Estimated by a model fitted to DFT

[ML-estimated hybrid DFT (HSE06)] monoclinic HfO2 (P21/c), Zr on Hf's site next to interstitial H: binding energy (isolated defects minus complex) for Zr_Hf (q = 0) + Hᵢ (q = -1) → (Zr_Hf-Hᵢ) (q = -1) = 0.11 eV
[estimated hybrid DFT (HSE06)] α-quartz SiO2 (P3221), Ca on Si's site next to Sc on Si's site: binding energy (isolated defects minus complex) for Ca_Si (q = -2) + Sc_Si (q = -1) → (Ca_Si-Sc_Si) (q = -3) = -1.71 eV
[ML-estimated hybrid DFT (HSE06)] baddeleyite (zirconia), Fe–F complex (Fe_Zr–Fᵢ): binding energy (isolated defects minus complex) for Fe_Zr (q = -1) + Fᵢ (q = -1) → (Fe_Zr-Fᵢ) (q = -2) = -0.06 eV
[ML-hybrid DFT (HSE06)] HfZrO4 (Pc), Ca on Hf's site next to Y on Zr's site, an ordered alloy: binding energy (isolated defects minus complex) for Ca_Hf (q = -2) + Y_Zr (q = -1) → (Ca_Hf-Y_Zr) (q = -3) = -0.28 eV
[ML-predicted hybrid DFT (HSE06)] zinc-blende indium phosphide, As–Si complex (As_P–Si_In): binding energy (isolated defects minus complex) for As_P (q = 0) + Si_In (q = +1) → (As_P-Si_In) (q = +1) = 0.04 eV
[ML-predicted hybrid DFT (HSE06)] ceria (CeO₂), Nb–C complex (Nb_Ce–Cᵢ): binding energy (isolated defects minus complex) for Nb_Ce (q = +1) + Cᵢ (q = +2) → (Nb_Ce-Cᵢ) (q = +3) = 1.09 eV
[ML-hybrid DFT (HSE06)] rutile titanium dioxide (P4₂/mnm), Al–Cr complex (Al_Ti–Crᵢ): binding energy (isolated defects minus complex) for Al_Ti (q = 0) + Crᵢ (q = +3) → (Al_Ti-Crᵢ) (q = +3) = 0.58 eV
[surrogate hybrid DFT (HSE06)] wurtzite zinc oxide, Be–vacancy complex (Be_Zn–V_Zn): binding energy (isolated defects minus complex) for Be_Zn (q = 0) + V_Zn (q = -2) → (Be_Zn-V_Zn) (q = -2) = 0.18 eV
[ML-estimated hybrid DFT (HSE06)] 2H-tungsten disulfide, Nb–P complex (Nb_W–P_W): binding energy (isolated defects minus complex) for Fermi level at the conduction band minimum = -0.48 eV
[ML-estimated hybrid DFT (HSE06)] hexagonal germanium dioxide, C–Lu complex (C_Ge–Lu_Ge): binding energy (isolated defects minus complex) for Fermi level at the conduction band minimum = 0.86 eV
[estimated hybrid DFT (HSE06)] wurtzite gallium nitride (P6₃mc), Ni–Si complex (Ni_Ga–Si_Ga): binding energy (isolated defects minus complex) for Fermi level at the valence band maximum = -0.14 eV
[ML-hybrid DFT (HSE06)] β-silicon nitride, Sc–vacancy complex (Sc_Si–V_Si): binding energy (isolated defects minus complex) for neutral pair from neutral constituents = 1.75 eV